ML-r2SCAN gives GeC in P63mc a mean linear thermal expansion at 300 K of 3.2 ppm/K.
ML-r²SCAN, quasi-harmonic to first order predicts that Zr5Ti5N4 in P63/mmc has a mean linear thermal expansion at 300 K by r2SCAN of 6.5 10⁻⁶/K.
ML-r²SCAN, quasi-harmonic to first order predicts that VFeO4 in I41md, #109 has a mean linear thermal expansion at 300 K by r2SCAN of 10.7 10⁻⁶/K.
ML-r²SCAN, quasi-harmonic to first order predicts that BaPt2O5 in C2/c has a mean linear thermal expansion at 300 K by r2SCAN of 5.7 10⁻⁶/K.
ML-r²SCAN, quasi-harmonic to first order gives Ta3O3Cl in R32, #155 a mean linear thermal expansion at 300 K by r2SCAN of 5.7 10⁻⁶/K.
ML-r²SCAN, quasi-harmonic to first order gives Zr2Ti2Si4Tc in P41212, #92 a mean linear thermal expansion at 300 K by r2SCAN of 7.6 10⁻⁶/K.
ML-r2SCAN predicts that Si3As4 in P31c has a mean linear thermal expansion at 300 K of 6.1 ppm/K.
ML-r2SCAN predicts that Ru7Ti in P-6m2, #187 has a mean linear thermal expansion at 300 K of 7.2 ppm/K.
ML-r2SCAN predicts that Ru5Cu8Sr12O30 in Cmc21, #36 has a mean linear thermal expansion at 300 K of 9.9 ppm/K.
ML-r²SCAN, quasi-harmonic to first order predicts that VMgS2 in I-42d, #122 has a mean linear thermal expansion at 300 K by r2SCAN of 4.2 10⁻⁶/K.
ML-r²SCAN, quasi-harmonic to first order gives TiSi in Pnma, #62 a mean linear thermal expansion at 300 K by r2SCAN of 8.1 10⁻⁶/K.
ML-r²SCAN, quasi-harmonic to first order gives OsW3 in Pm-3n, #223 a mean linear thermal expansion at 300 K by r2SCAN of 5.0 10⁻⁶/K.
ML-r²SCAN+rVV10, quasi-harmonic to first order gives B in R-3m a mean linear thermal expansion at 300 K by r2SCAN of 3.2 10⁻⁶/K.
ML-r2SCAN predicts that TlMn in P213, #198 has a mean linear thermal expansion at 300 K of 27.1 ppm/K.
ML-r²SCAN, quasi-harmonic to first order predicts that Ti5Pt2N4 in P-3m1, #164 has a mean linear thermal expansion at 300 K by r2SCAN of 8.9 10⁻⁶/K.
ML-r2SCAN gives Pt3Ba8P in R-3m, #166 a mean linear thermal expansion at 300 K of 14.9 ppm/K.
ML-r²SCAN, quasi-harmonic to first order predicts that CuNb2Sb3 in P-4m2, #115 has a mean linear thermal expansion at 300 K by r2SCAN of 9.9 10⁻⁶/K.
ML-r²SCAN, quasi-harmonic to first order gives PbAs2 in P43212, #96 a mean linear thermal expansion at 300 K by r2SCAN of 11.2 10⁻⁶/K.
ML-r²SCAN, quasi-harmonic to first order gives Ni2RhSi2 in P-3m1 a mean linear thermal expansion at 300 K by r2SCAN of 10.1 10⁻⁶/K.
ML-r²SCAN, quasi-harmonic to first order gives Sn2Cu3Pt3 in P-6m2, #187 a mean linear thermal expansion at 300 K by r2SCAN of 15.3 10⁻⁶/K.
ML-r²SCAN+rVV10, quasi-harmonic to first order gives Sc2Ge in R3m, #160 a mean linear thermal expansion at 300 K by r2SCAN of 10.5 10⁻⁶/K.
ML-r²SCAN, quasi-harmonic to first order gives ordered Ba0.5Sr0.5F2 in P4/mmm, #123 a mean linear thermal expansion at 300 K by r2SCAN of 18.4 10⁻⁶/K.
ML-r2SCAN gives FeB4 in P4132 a mean linear thermal expansion at 300 K of 5.6 ppm/K.
ML-r²SCAN+rVV10 gives IrPS in Pca21, #29 a mean linear thermal expansion at 300 K of 5.0 ppm/K.
ML-r²SCAN, quasi-harmonic to first order gives CrVB2 in I4/mmm, #139 a mean linear thermal expansion at 300 K by r2SCAN of 5.7 10⁻⁶/K.
ML-r²SCAN, quasi-harmonic to first order predicts that Sc12SbRu4Rh3 in P-1, #2 has a mean linear thermal expansion at 300 K by r2SCAN of 9.2 10⁻⁶/K.
ML-r²SCAN, quasi-harmonic to first order predicts that Ag3Fe in Fm-3m, #225 has a mean linear thermal expansion at 300 K by r2SCAN of 20.1 10⁻⁶/K.
ML-r²SCAN+rVV10, quasi-harmonic to first order predicts that Bi9AgLi26 in P63/mcm, #193 has a mean linear thermal expansion at 300 K by r2SCAN of 23.3 10⁻⁶/K.
ML-r²SCAN+rVV10 predicts that Ag15Ge3As2P35 in P-1, #2 has a mean linear thermal expansion at 300 K of 8.9 ppm/K.
ML-r²SCAN, quasi-harmonic to first order predicts that CePt2In7 in I4/mmm has a mean linear thermal expansion at 300 K by r2SCAN of 13.7 10⁻⁶/K.
ML-r²SCAN, quasi-harmonic to first order gives CrFeC2 in R-3m, #166 a mean linear thermal expansion at 300 K by r2SCAN of 7.9 10⁻⁶/K.
ML-r²SCAN, quasi-harmonic to first order gives Li2SiO3 in C2/m, #12 a mean linear thermal expansion at 300 K by r2SCAN of 15.3 10⁻⁶/K.